Rough figures, taken from calculations and perturbed at random

According to approximate HSE06, B migration by the interstitial mechanism in CdTe (F-43m) (zinc-blende, charge +3) has an energy barrier for three-dimensional migration of 1.77 eV. At the approximate r2SCAN level, migration of the Ni_Zn–V_Zn pair in wurtzite zinc oxide (-2 charge state, unpaired electrons: 2) shows a migration energy barrier E_m parallel to the (0 0 1) plane of 1 eV. According to approximate r2SCAN, Sb migration by the interstitial mechanism in ZrO2 (P21/c) (monoclinic, charge -1) has a migration energy barrier E_m parallel to the (1 0 0) plane of 1.78 eV. At the approximate HSE06 level, Be migration by the interstitial mechanism in Ge (Fd-3m) (diamond-cubic, charge +2) shows an energy barrier for three-dimensional migration of 0.24 eV. According to approximate r2SCAN, ruthenium interstitial migration in bulk 2H-tungsten disulfide (neutral, unpaired electrons: 2) has a migration energy barrier E_m parallel to the (0 0 1) plane of 0.59 eV. At the approximate r2SCAN level, hydrogen interstitial migration in rock-salt titanium carbide shows an energy barrier for three-dimensional migration of 0.58 eV. According to approximate r2SCAN, Na migration by the interstitial mechanism in Al2O3 (R-3c) (corundum, charge +1) has a migration energy barrier E_m parallel to the (0 0 1) plane of 2.56 eV. According to approximate HSE06, C migration by the vacancy mechanism in Si (Fd-3m) (diamond-cubic, on Si's site, paired with a vacancy of Si, charge 0, unpaired electrons: 2) (remark: If the spin changes on the way, to 0 unpaired electrons, the barrier in r2SCAN could be as low as 2.46 eV; If the spin changes on the way, to 0 unpaired electrons, the barrier in HSE06 could be as low as 2.37 eV) has an energy barrier for three-dimensional migration of 2.47 eV. At the approximate r2SCAN level, K migration by the interstitial mechanism in SiGe (F-43m) (ordered zinc-blende, charge +1) shows an energy barrier for three-dimensional migration of 1.41 eV. At the approximate HSE06 level, germanium interstitial migration in cuprite copper(I) oxide (neutral) (remark: The lowest form's or the saddle's largest moves, in the smaller cell and then in HSE06, add up to over 0.8 Å, so HSE06's value is less sure) shows an energy barrier for three-dimensional migration of 0.71 eV. At the approximate HSE06 level, lanthanum interstitial migration in bulk 2H-tungsten diselenide (+3 charge state) (remark: r2SCAN's barrier changed by -0.38 eV from the smaller supercell to the larger, so it may not be converged in the cell's size) shows a migration energy barrier E_m parallel to the (0 0 1) plane of 1.51 eV. At the approximate r2SCAN level, Sn migration by the vacancy mechanism in ZnSe (F-43m) (zinc-blende, on Zn's site, paired with a vacancy of Zn, charge 0) shows an energy barrier for three-dimensional migration of 0.78 eV. At the approximate HSE06 level, gold interstitial migration in zircon-type hafnium silicate (+1 charge state) shows an E_mig along [0 0 1] of 0.15 eV. According to approximate r2SCAN, migration of the Si_Mo–V_Mo pair in bcc molybdenum has an energy barrier for three-dimensional migration of 1.33 eV. According to approximate r2SCAN, fluorine interstitial migration in WC-type tantalum nitride (remark: In r2SCAN a form with the displaced host atom further from the guest, or the host further rearranged, lies up to 1.2 eV below the lowest compact form) has an E_mig along [0 0 1] of 3.55 eV. According to approximate HSE06, migration of the Cd_Ca–V_Ca pair in fluorite-type calcium fluoride (-2 charge state) has an energy barrier for three-dimensional migration of 2.39 eV.